Rough figures, taken from calculations and perturbed at random.

The change in electron Schottky barrier height for substitutional As on Si site 3 (2 Ge and 2 Si neighbours) in plane 2 of the a-Ti₀.₅₀(Si,Ge)0.50/Si₀.₅Ge₀.₅ contact (wide sample 6), according to approximate r2SCAN (VASP, relaxed), is -0.13 eV.
If approximate r2SCAN meta-GGA is used for F_O–V_Zr in baddeleyite (zirconium(IV) oxide) (remark: F_O–v_Zr can rearrange into a lower defect), the resulting ΔE relative to the closest pair (lowest found, q = -3, d = 4.57 Å) is 0.99 eV.
[approximate HSE06 hybrid DFT] The metastable trap depth Ec − Et (2-/-) for P_Si–P_Si in hafnon (hafnium(IV) silicate) is 2.15 eV.
Note that the approximate HSE06 hybrid DFT complex binding energy for (P_C-V_C)³⁺ from P_C⁺ + V_C²⁺ (positive if bound) for P_C–V_C in 4H-carborundum (P6₃mc) is -0.35 eV.
As for the orthorhombic SiS₂(110)/rhombohedral BaTiO₃(11-20) interface, the ΔEv (SiS₂ relative to BaTiO₃) with approximate r2SCAN+rVV10 with HSE06 band edges comes out at about -0.62 eV.
Checked the approximate r2SCAN+rVV10 with HSE06 band edges n-type Schottky barrier for hexagonal Zr(10-10) on a tetragonal ZnSb₂O₆(101) substrate (remark: this method failed a lab check: a barrier's change between two metals on one substrate) and got -0.56 eV.
If you need the E_mig for 3D diffusion for F migration by the interstitial mechanism in Ir (Fm-3m, fcc), approximate r2SCAN meta-GGA gives about 1.3 eV.
With the approximate r2SCAN meta-GGA functional, the barrier to migration in the [1 0 0] direction for diffusion of the Si_Hf-V_Hf complex in polar orthorhombic hafnium(IV) oxide (Pca2₁, charge state -4) works out to 3.6 eV.
The approximate HSE06 + spin-orbit coupling result for the segregation energy ΔE_seg vs. bulk of B for Si in plane 4 (site 2, with 2 Ge and 2 Si as neighbours) at a contact of amorphous Ti0.62(Si,Ge)0.38 on Si0.5Ge0.5, sample 1 is about -0.4 eV.
Note on Fe_Ga–Ge_Ga in beta-gallium sesquioxide (C2/m): trap level Et − Ev (+/2+) with approximate PBE0 is about 0.48 eV.
